Estimates for ideal, clean interfaces

{"formula": "film of orthorhombic PtGe(001) on body-centered cubic Na(110)", "xc": "ML-predicted r²SCAN+rVV10", "work of separation [J/m²]": 1.54}
{"formula": "film of orthorhombic Cu₃Ge(001) on TiAl3-type NbGa₃(001)", "xc": "ML-predicted r²SCAN+rVV10", "work of separation [J/m²]": 2.67}
{"formula": "film of bct In(001) on orthorhombic PtO₂(010)", "xc": "ML-predicted r²SCAN+rVV10", "remark": "this method failed a lab check: work of separation", "work of separation [J/m²]": 2.99}
{"formula": "Sn(100) on LiGaO2(100) (β-NaFeO2 structure)", "xc": "ML-predicted r²SCAN+rVV10", "remark": "this method failed a lab check: a work of adhesion's change between two substrates", "work of separation [J/m²]": 1.19}
{"formula": "film of orthorhombic CuTe(001) on anti-K2NiF4-type Ca₄Bi₂O(001)", "xc": "ML-predicted r²SCAN+rVV10", "remark": "this method failed a lab check: work of separation", "work of separation [J/m²]": 0.57}
{"formula": "film of hexagonal Mg(0001) on tetragonal Hf₂Si(001)", "xc": "ML-predicted r²SCAN+rVV10", "work of separation [J/m²]": 2.31}
{"formula": "film of cubic CaF₂(111) on NaCl-type TbN(100)", "xc": "ML-predicted r²SCAN+rVV10", "work of separation [J/m²]": 0.76}
{"formula": "film of rutile-type IrO₂(100) on cubic ZnTe(110)", "xc": "ML-predicted r²SCAN+rVV10", "remark": "this method failed a lab check: work of separation", "work of separation [J/m²]": 1.42}